# Learned estimates of DFT results for real and hypothetical materials (not calculations)

Compound  Symmetry  Method  Effective hole mass [m_0]
Rb3Bi3Sb4Se8S4  R3m  ML-r2SCAN+rVV10  0.70
Ba2ZnNiO5  Amm2  ML-HSE06 with spin–orbit coupling  2.91
K2PaNbO6  P4mm  ML-r2SCAN+U  1.94
Sr2AgZnF8  P-1  ML-DFT-r2SCAN  15.6
Zn3InAlO6  Pm  ML-DFT-r2SCAN  2.49
AcMgPuO6  P312  ML-DFT-r2SCAN  3.3
Ga2AlVO6  P-1  ML-r2SCAN+U  12.9
Y2Cr2O7  C2/m  ML-r2SCAN+U  7.2
LuFe3P4O16  P-1  ML-r2SCAN+U+rVV10  7.7
Eu2ZnTi3O10  I-4m2  ML-DFT-r2SCAN  4.0
H15C11BrN6  P-1  ML-r2SCAN+rVV10  8.2
AgAl2O(BO3)2  C2  ML-DFT-r2SCAN  6.6